| crystal | symmetry | theory | direction-averaged linear expansion coefficient α$_{L}$(300 K) computed with the r2SCAN functional [ppm/°C] |
|---|---|---|---|
| SrAl3Ge2 | P2/m | ML-r²SCAN, quasi-harmonic to first order | 14 |